Machine-learning estimates, not calculations

2H-WS2 in P63/mmc, vacant tungsten site next to beryllium replacing tungsten
functional: surrogate HSE06
binding energy (positive if they attract) (Fermi level at mid-gap): 0.78 eV

polar orthorhombic HfO2 in Pca21, tungsten replacing hafnium next to lanthanum replacing hafnium
functional: surrogate HSE06
binding energy (positive if they attract) (La_Hf(-1) + W_Hf(+2) → La_Hf–W_Hf(+1)): 0.6 eV

InGaZnO4 in P2/m, scandium replacing gallium next to arsenic replacing oxygen, alloy in an ordered configuration
functional: surrogate HSE06
binding energy (positive if they attract) (between neutral defects): -0.02 eV

monoclinic Ga2O3, fluorine in an interstitial position next to calcium replacing gallium
functional: estimated HSE06
binding energy (positive if they attract) (Fermi level at mid-gap): 0.27 eV

BN in F-43m, C on N's site next to Y on B's site
functional: estimated HSE06
binding energy (positive if they attract) (Fermi level at mid-gap): -0.46 eV

zinc blende InP, zinc replacing indium next to lanthanum replacing indium
functional: ML-estimated HSE06
binding energy (positive if they attract) (La_In(0) + Zn_In(-1) → La_In–Zn_In(-1)): 0.08 eV

cubic Sc2O3, fluorine in an interstitial position next to molybdenum replacing scandium
functional: surrogate HSE06
binding energy (positive if they attract) (Mo_Sc(-1) + F_i(-1) → Mo_Sc–F_i(-2)): 0.03 eV

α-quartz SiO2 in P3221, vacancy of Si next to interstitial Na
functional: ML-HSE06
binding energy (positive if they attract) (v_Si(-4) + Na_i(+1) → v_Si–Na_i(-3)): 5.39 eV

alpha-Al2O3, vacant aluminum site next to manganese replacing aluminum
functional: estimated HSE06
binding energy (positive if they attract) (Fermi level at the valence band's top): -0.66 eV

A-La2O3, nickel in an interstitial position next to zinc replacing lanthanum
functional: estimated HSE06
binding energy (positive if they attract) (Zn_La(-1) + Ni_i(+1) → Zn_La–Ni_i(0)): 1.05 eV

zinc blende ZnS, hydrogen in an interstitial position next to yttrium replacing zinc
functional: ML-predicted HSE06
binding energy (positive if they attract) (Y_Zn(+1) + H_i(+1) → Y_Zn–H_i(+2)): -0.18 eV

sinoite (Si2N2O), sodium in an interstitial position next to fluorine in an interstitial position
functional: estimated HSE06
binding energy (positive if they attract) (F_i(-1) + Na_i(+1) → F_i–Na_i(0)): 1.4 eV